# Surrogate-model predictions for materials that may not exist (not first-principles results)

Li2Mg2RuH8 in Pbam
functional: ML-r²SCAN
high-frequency dielectric constant: 4.02

monoclinic La3Zn7Sn4 (101) surface in C2
functional: ML-r²SCAN
E_vac − E_F: 3.86 eV

orthorhombic Nb5V5Sn6 in Fmm2
functional: ML-revTPSS
predicted band gap: 0.00 eV

In0.4375Ga0.5625As0.625P0.375/Al0.9375Ga0.0625As0.25P0.75 heterojunction grown on GaP(001)
functional: ML-HSE06 with spin–orbit coupling
remark: this method failed a lab check
conduction-band offset (Al0.9375Ga0.0625As0.25P0.75 minus In0.4375Ga0.5625As0.625P0.375): -0.21 eV

Al3W gate electrode on a-HfO2
functional: ML-r²SCAN
remark: a learned potential made the glass
unrelaxed W_ad: 1.91 J m-2

Sr9Ir8Pt4 in Pma2
functional: ML-r²SCAN
Drude plasma frequency: 2.67 eV

Fd-3m Si(100)/Fm-3m Tl2PtCl6(110), fit 3
functional: ML-r2SCAN+rVV10
remark: this method failed a lab check
interface separation energy: 1.04 J m-2

monoclinic Fe3O2F5 in P2_1/c
functional: ML-r2SCAN+U
m_h*: 4.8 mₑ